Within ML-r2SCAN, triclinic Sc5Ta4Zn4Ge4B12 (space group P1, No. 1) is found to have a cohesive energy per atom of 5.71 eV per atom.

RaAlO4 (space group P1) was studied in ML-r2SCAN, where its cohesive energy per atom equals 5.08 eV per atom.

orthorhombic ErSF (space group Iba2, No. 45) was studied in ML-r2SCAN, where its cohesive energy per atom equals 6.01 eV per atom.

Within ML-r2SCAN, tetragonal Ti3Al4Zn2B3C6 (space group I4/mmm, No. 139) is found to have a cohesive energy per atom of 5.72 eV per atom.

Within ML-r2SCAN+rVV10, orthorhombic ZnGaPO (space group Pna2_1, No. 33) is found to have a cohesive energy per atom of 3.85 eV per atom.

Within ML-r2SCAN, CaMnSc2N4 (space group Cmcm) is found to have a cohesive energy per atom of 5.53 eV per atom.

Within ML-r2SCAN, orthorhombic Sc2Ge5 (space group Pmmn, No. 59) is found to have a cohesive energy per atom of 4.37 eV per atom.

Within ML-r2SCAN+rVV10, monoclinic SnMgBr4 (space group C2/m, No. 12) is found to have a cohesive energy per atom of 3.07 eV per atom.

tetragonal SrS2 (strontium disulfide) (space group I4/mmm, No. 139) was studied in ML-r2SCAN, where its cohesive energy per atom equals 4.10 eV per atom.

monoclinic VRu3 (space group C2/m, No. 12) was studied in ML-r2SCAN, where its cohesive energy per atom equals 5.97 eV per atom.

hexagonal Ta4Mn3Ge12AuN36 (space group P6/mmm, No. 191) was studied in ML-r2SCAN, where its cohesive energy per atom equals 4.81 eV per atom.

Within ML-r2SCAN+rVV10, monoclinic Cs2ErInBr6 (space group C2/c, No. 15) is found to have a cohesive energy per atom of 3.59 eV per atom.

orthorhombic MoZnAl (space group Cmcm, No. 63) was studied in ML-r2SCAN, where its cohesive energy per atom equals 3.77 eV per atom.

Within ML-r2SCAN+rVV10, tetragonal Sr8Bi4OF2 (space group I4/mmm, No. 139) is found to have a cohesive energy per atom of 4.05 eV per atom.

trigonal Cs3FrZn2F8 (space group P-3m1, No. 164) was studied in ML-r2SCAN+rVV10, where its cohesive energy per atom equals 3.82 eV per atom.

Within ML-r2SCAN, tetragonal Mg2Al5Si (space group P-4m2, No. 115) is found to have a cohesive energy per atom of 3.19 eV per atom.

Within ML-r2SCAN, tetragonal Al5Co59Pt15 (space group I-4, No. 82) is found to have a cohesive energy per atom of 4.97 eV per atom.

Within ML-r2SCAN, hexagonal Sr2RhF7 (space group P6_3/mmc, No. 194) is found to have a cohesive energy per atom of 4.75 eV per atom.

Within ML-r2SCAN, trigonal CsCu5AuP2 (space group P3m1, No. 156) is found to have a cohesive energy per atom of 3.54 eV per atom.

Within ML-r2SCAN+rVV10, monoclinic Y6Lu12Al2InGa6Po9 (space group C2/m, No. 12) is found to have a cohesive energy per atom of 4.56 eV per atom.

rhombohedral Ti3V3Pt2 (space group R32, No. 155) was studied in ML-r2SCAN, where its cohesive energy per atom equals 5.55 eV per atom.

Within ML-r2SCAN, tetragonal VPt3Au12 (space group P4/mmm, No. 123) is found to have a cohesive energy per atom of 3.96 eV per atom.

Within ML-r2SCAN, trigonal Ca5Zr6Ti4Pb5O30 (space group P3m1, No. 156) is found to have a cohesive energy per atom of 6.29 eV per atom.

Within ML-r2SCAN, BaLaAlHfO6 (space group R3) is found to have a cohesive energy per atom of 6.87 eV per atom.